Estimated by a model fitted to DFT

sapphire (alumina), beryllium-vacancy pair (BeAl–VAl)
functional: ML-HSE06
complex binding energy (isolated defects minus complex) for neutral defects: 1.04 eV

wurtzite gallium nitride, fluorine-oxygen pair (F_{i}–O_{i})
functional: ML-estimated HSE06
complex binding energy (isolated defects minus complex) for (F_{i}–O_{i}) (q = 0) formed from F_{i} (q = 0) + O_{i} (q = 0): 1.31 eV

zinc blende silicon carbide, aluminum-manganese pair (Al_{C}–Mn_{i})
functional: ML-estimated HSE06
complex binding energy (isolated defects minus complex) for Fermi level at the conduction band minimum: 0.74 eV

wurtzite zinc oxide, antimony-silicon pair (SbZn–SiZn)
functional: ML-HSE06
complex binding energy (isolated defects minus complex) for (Sb_{Zn}–Si_{Zn}) (q = +3) formed from Sb_{Zn} (q = +1) + Si_{Zn} (q = +2): -0.84 eV

diamond cubic silicon, scandium-manganese pair (Sc_{Si}–Mn_{i})
functional: estimated HSE06
complex binding energy (isolated defects minus complex) for Fermi level at the valence band maximum: 1.17 eV

zinc-blende ZnSe [F-43m], F on Se's site next to a vacancy of Zn
functional: ML-HSE06
complex binding energy (isolated defects minus complex) for (F_{Se}–v_{Zn}) (q = +1) formed from F_{Se} (q = +1) + v_{Zn} (q = 0): 0.93 eV

ordered Hf0.5Zr0.5O2 [Pc, #7], boron-strontium pair (BZr–SrHf), ordered alloy
functional: ML-estimated HSE06
complex binding energy (isolated defects minus complex) for Fermi level at the conduction band minimum: -0.01 eV

monoclinic hafnium oxide [P21/c, #14], rhenium-hydrogen pair (Re_{Hf}–H_{i})
functional: ML-HSE06
complex binding energy (isolated defects minus complex) for neutral defects: 1.87 eV

InGaZnO4 [P2/m], La on In's site next to Li on Zn's site, an ordered alloy
functional: ML-HSE06
complex binding energy (isolated defects minus complex) for neutral defects: 0.16 eV

diamond-cubic Ge [Fd-3m], interstitial Cu next to interstitial N
functional: estimated HSE06
complex binding energy (isolated defects minus complex) for Fermi level in the middle of the gap: 0.87 eV

tungstenite (tungsten disulfide) [P63/mmc, #194], germanium-phosphorus pair (GeW–PS)
functional: surrogate HSE06
complex binding energy (isolated defects minus complex) for (Ge_{W}–P_{S}) (q = -2) formed from Ge_{W} (q = -1) + P_{S} (q = -1): -0.33 eV

zinc blende ZnS, arsenic-magnesium pair (AsZn–MgZn)
functional: ML-predicted HSE06
complex binding energy (isolated defects minus complex) for neutral defects: 0.18 eV

wurtzite aluminum nitride [P63mc, #186], calcium-nickel pair (Ca_{Al}–Ni_{i})
functional: ML-predicted HSE06
complex binding energy (isolated defects minus complex) for Fermi level at the conduction band minimum: 0.32 eV

diamond (carbon), substitutional fluorine impurity paired with the vanadium interstitial
functional: estimated HSE06
complex binding energy (isolated defects minus complex) for (F_{C}–vanadium_{i}) (q = +2) formed from F_{C} (q = +1) + vanadium_{i} (q = +1): 2.92 eV

monoclinic zirconia, potassium-tungsten pair (KZr–WZr)
functional: ML-predicted HSE06
complex binding energy (isolated defects minus complex) for Fermi level at the conduction band minimum: -0.19 eV

zinc blende gallium phosphide, potassium-zinc pair (KGa–ZnGa)
functional: ML-predicted HSE06
complex binding energy (isolated defects minus complex) for (K_{Ga}–Zn_{Ga}) (q = -1) formed from K_{Ga} (q = 0) + Zn_{Ga} (q = -1): 0.32 eV